Surrogate-model predictions

monoclinic HfO2 (P21/c), As on O's site next to Si on Hf's site by ML-HSE06 -> association energy for As_O′ + Si_Hf′′ ⇌ (As_O-Si_Hf)′′′ (isolated defects minus complex) 0.61 eV
3C-silicon carbide (F-43m), defect pair of silicon-site gallium and the silicon vacancy (Ga_Si–V_Si) by surrogate HSE06 -> association energy for Ga_Si^{×} + V_Si^{×} ⇌ (Ga_Si-V_Si)^{×} (isolated defects minus complex) 0.41 eV
α-aluminum oxide, defect pair of oxygen-site chlorine and iron in an interstitial position (Cl_O–Fe_i) by ML-predicted HSE06 -> association energy for p-type limit, E_F = E_v (isolated defects minus complex) -1.06 eV